* TiS₂ (titanium disulfide) (P3̄m1), Cl_S center, in the growth regime where the defect forms most readily: ML-r2SCAN+rVV10 with HSE06 band edges (remark: further charges may be stable) formation energy with Fermi level in mid gap 0.00 eV
* InO₆Y₃ (R3̄), Clᵢ center: an ML model of the study of a defect (r2SCAN, against HSE06's band edges) (remark: further charges may be stable) defect's formation energy in mid-gap, under the growth that favours it 3.44 eV
* weberite lead antimonate (Ima2), V_Pb center, in the growth regime where the defect forms most readily: ML-r2SCAN with HSE06 band edges (remark: further charges may be stable) formation energy with Fermi level in mid gap 1.40 eV
* ZnNiSe2 (Pna21), Ni vacancy, in the growth that favours it most: ML-r2SCAN with HSE06 band edges (remark: further charges may be stable) formation energy with Fermi level in mid gap 0.75 eV
* In₂Te₃ (indium(III) telluride) (Cc), Ge_Te center, in the growth regime where the defect forms most readily: ML-r2SCAN+rVV10 with HSE06 band edges (remark: further charges may be stable) formation energy with Fermi level in mid gap 1.31 eV
* Lu₃O₆Sc (R3̄), Hf_Sc center, in the growth regime where the defect forms most readily: ML-r2SCAN with HSE06 band edges (remark: further charges may be stable) formation energy with Fermi level in mid gap -1.57 eV
* Ag₂WS₄ (silver tungsten sulfide) (P4̄2m), Wᵢ center, in the growth regime where the defect forms most readily: ML-r2SCAN+rVV10 with HSE06 band edges (remark: further charges may be stable) formation energy with Fermi level in mid gap 5.76 eV
* Au₂B₂SSe₃ (C2), Sᵢ center, in the growth regime where the defect forms most readily: ML-r2SCAN with HSE06 band edges (remark: further charges may be stable) formation energy with Fermi level in mid gap 2.31 eV
* SiP₂ (silicon diphosphide) (P2₁/c), Hᵢ center, in the growth regime where the defect forms most readily: ML-r2SCAN with HSE06 band edges (remark: further charges may be stable) formation energy with Fermi level in mid gap 1.41 eV
* Li3BiS3 (P-31m), Li on Bi's site, in the growth that favours it most: ML-r2SCAN with HSE06 band edges (remark: further charges may be stable) formation energy with Fermi level in mid gap 0.33 eV
* cubic magnesium silicide, Naᵢ center: an ML model of the study of a defect (r2SCAN, against HSE06's band edges) (remark: further charges may be stable) defect's formation energy in mid-gap, under the growth that favours it 0.51 eV
* Cd₄S₂SeTe (I4̄2m), Li_Cd center, in the growth regime where the defect forms most readily: ML-r2SCAN+rVV10 with HSE06 band edges (remark: further charges may be stable) formation energy with Fermi level in mid gap 0.54 eV
* AlCdSbTe (R3m), Nb_Al center, in the growth regime where the defect forms most readily: ML-r2SCAN+rVV10 with HSE06 band edges (remark: further charges may be stable) formation energy with Fermi level in mid gap 2.46 eV
* As₄CdGa₄Se (R3m), Hᵢ center, in the growth regime where the defect forms most readily: ML-r2SCAN with HSE06 band edges (remark: further charges may be stable) formation energy with Fermi level in mid gap 1.73 eV
* Ag₃As₂K₃ (R3̄m), Agᵢ center, in the growth regime where the defect forms most readily: ML-r2SCAN+rVV10 with HSE06 band edges (remark: further charges may be stable) formation energy with Fermi level in mid gap 1.51 eV
* Hg2SeS4 (C2), S vacancy, in the growth that favours it most: ML-r2SCAN+rVV10 with HSE06 band edges (remark: further charges may be stable) formation energy with Fermi level in mid gap 0.76 eV